stack of two Ni2BiTe2 monolayers | ML-r2SCAN+rVV10 (remark: this method failed a lab check) | interlayer separation energy 0.44 J/m²
bilayer GeS2 | ML-r2SCAN+rVV10 (remark: this method failed a lab check) | interlayer separation energy 0.24 J/m²
stack of two TaNi2Te2 monolayers | ML-r2SCAN+rVV10 (remark: this method failed a lab check) | interlayer separation energy 0.37 J/m²
stack of two Sr2CoO2Br2 monolayers | ML-r2SCAN+rVV10 (remark: this method failed a lab check) | interlayer separation energy 0.33 J/m²
stack of two ZnS monolayers | ML-r2SCAN+rVV10 (remark: this method failed a lab check) | interlayer separation energy 0.36 J/m²
stack of two LaCl2 monolayers | ML-r2SCAN+rVV10 (remark: this method failed a lab check) | interlayer separation energy 0.21 J/m²
stack of two TaV2S3 monolayers | ML-r2SCAN+rVV10 (remark: this method failed a lab check) | interlayer separation energy 0.42 J/m²
bilayer AlSBr | ML-r2SCAN+rVV10 (remark: this method failed a lab check) | interlayer separation energy 0.19 J/m²
stack of two PdAsTe monolayers | ML-r2SCAN+rVV10 (remark: this method failed a lab check) | interlayer separation energy 0.53 J/m²
stack of two AgCN2H3 monolayers | ML-r2SCAN+rVV10 (remark: this method failed a lab check) | interlayer separation energy 0.36 J/m²
stack of two Bi3Te4 monolayers | ML-r2SCAN+rVV10 (remark: this method failed a lab check) | interlayer separation energy 0.33 J/m²
stack of two OAsS monolayers | ML-r2SCAN+rVV10 (remark: this method failed a lab check) | interlayer separation energy 0.26 J/m²
bilayer NbIrTe4 | ML-r2SCAN+rVV10 (remark: this method failed a lab check) | interlayer separation energy 0.36 J/m²
stack of two MnI4O12 monolayers | ML-r2SCAN+rVV10 (remark: this method failed a lab check) | interlayer separation energy 0.73 J/m²
bilayer CrCuTe2S6 | ML-r2SCAN+rVV10 (remark: this method failed a lab check) | interlayer separation energy 0.35 J/m²
stack of two TaPd2Te2 monolayers | ML-r2SCAN+rVV10 (remark: this method failed a lab check) | interlayer separation energy 0.37 J/m²
stack of two NbNi2I3 monolayers | ML-r2SCAN+rVV10 (remark: this method failed a lab check) | interlayer separation energy 0.28 J/m²
stack of two CrSb2Se7 monolayers | ML-r2SCAN+rVV10 (remark: this method failed a lab check) | interlayer separation energy 0.33 J/m²
stack of two RuSi2S5(SH) monolayers | ML-r2SCAN+rVV10 (remark: this method failed a lab check) | interlayer separation energy 0.26 J/m²
stack of two HfTeS monolayers | ML-r2SCAN+rVV10 (remark: this method failed a lab check) | interlayer separation energy 0.28 J/m²
stack of two AuPd2Te3 monolayers | ML-r2SCAN+rVV10 (remark: this method failed a lab check) | interlayer separation energy 0.61 J/m²
stack of two Mn2Sb2S5 monolayers | ML-r2SCAN+rVV10 (remark: this method failed a lab check) | interlayer separation energy 0.38 J/m²
bilayer AlOBr2 | ML-r2SCAN+rVV10 (remark: this method failed a lab check) | interlayer separation energy 0.21 J/m²
stack of two Bi2WSe6 monolayers | ML-r2SCAN+rVV10 (remark: this method failed a lab check) | interlayer separation energy 0.31 J/m²